Machine-learning estimates, not calculations

| compound | system | theory | result |
|---|---|---|---|
| HfO2 | As on O moving with a neighbouring V_O with charge +1, polar orthorhombic | estimated r2SCAN | migration enthalpy 1.95 eV |
| 4H-silicon carbide | pair made of a substitutional In impurity at the C site and a substitutional vanadium impurity at the Si site | ML-predicted HSE06 | E_bind (energy released on pairing) for In_C (q = -1) + vanadium_Si (q = -1) -> (In_C–vanadium_Si) (q = -2) 0 eV |